amorphous MgO–GeO₂–Bi₂O₃ (89.2 mol% MgO, 8.2 mol% GeO₂, 2.6 mol% Bi₂O₃)
functional: ML-r2SCAN with HSE06's shift
remark: a learned potential made the glass; this method failed a lab check
predicted optical gap E_opt from Tauc extrapolation: 3.88 eV